Properties predicted by machine learning for real and hypothetical materials

## bonaccordite (BFeNi2O5), (001) facet
ML-r2SCAN+U results
surface formation energy: 1.2 J/m²

## IrNbB in P21/m
ML-DFT (r2SCAN) results
bare plasma frequency ωpl: 4.7 eV

## Ta(110) on MgWO4(−111) (wolframite structure)
ML-r2SCAN+rVV10 with HSE06 band edges results
barrier height ΦBn: 0.7 eV

## H in the Rh matrix (T = 650 K)
ML-DFT (r2SCAN) results
Gibbs free energy of grain boundary segregation: -0.4 eV

## GaAl3N4 in Pm, Al migration by the vacancy mechanism, charge: 3, path: the easiest
ML-r2SCAN on a learned potential's paths results
E_mig: 2.2 eV

## Al5B8Ge9Sn21 in I4/mmm
ML-DFT (r2SCAN) results
estimated electronic band gap: 0.0 eV

## C13H14N2O in P-1, (110) surface
ML-DFT (r2SCAN) results
surface formation energy: 0.1 J/m²

## La4O12Ti3 in P31c
ML-DFT (r2SCAN) results
remark: without LO-TO splitting
highest Γ-point phonon frequency: 775 cm^-1

## Ge5La2Rh3 in Ibam
ML-DFT (r2SCAN) results
room-temperature resistivity: 101 μΩ cm

## Pd8Pt4Rh4STe in I4/mmm
ML-DFT (PBEsol) results
formation enthalpy: -0.1 eV/atom

## ThVTe4 homobilayer
ML-r2SCAN+rVV10 results
remark: this method failed a lab check
work of separation W_sep: 0.32 J/m²

## BiCl6In2Na in P21/c
ML-r2SCAN+rVV10 results
me*: 1.0 m0

## IrMoSc2 in P-62m
ML-DFT (r2SCAN) results
bare plasma frequency ωpl: 4.0 eV

## Si0.6875Ge0.3125/Si0.84375Ge0.125Sn0.03125 on Ge0.9Sn0.1(001)
ML-HSE06 with spin–orbit coupling results
remark: this method failed a lab check
CBM of Si0.84375Ge0.125Sn0.03125 relative to Si0.6875Ge0.3125: -0.1 eV

## NiRu in Pnma, neutral Ru monovacancy (VRu), under ruthenium-rich conditions
ML-DFT (r2SCAN) results
defect formation energy: 1.7 eV

## amorphous 89.6SiO2-4.2Ta2O5-6.2MgO (mol%)
ML-DFT (r2SCAN) results
remark: a learned potential made the glass
ΔE_form: -2.9 eV/atom

## La in an hcp Co matrix (T = 900 K)
ML-DFT (r2SCAN) results
Gibbs free energy of grain boundary segregation: -1.8 eV

## amorphous Co61Zr39 oxynitride with 45% N
ML-r2SCAN+rVV10 results
remark: a learned potential made the glass
material density: 5.7 g/cc

## GePd5Zr in P4/mmm
ML-DFT (r2SCAN) results
bulk modulus B0: 170 GPa

## monolayer MoTe2 on Pb(110)
ML-r2SCAN+rVV10 with HSE06 band edges results
remark: this method failed a lab check
barrier height ΦBn: 0.4 eV

## SmSiIn2 in Cmcm
ML-DFT (r2SCAN) results
room-temperature resistivity: 30 μΩ cm

## Ni(111) on SrO(001) (rock salt structure)
ML-r2SCAN+rVV10 with HSE06 band edges results
barrier height ΦBn: 2.4 eV

## Ge in I41/amd, dilute Ca dopant
ML-DFT (r2SCAN) results
heat of solution with respect to the pure elemental solute: -0.1 eV

## interface between Pt(001) and MoN(10−10)
ML-r2SCAN+rVV10 results
remark: this method failed a lab check
W_sep: 3.3 J/m²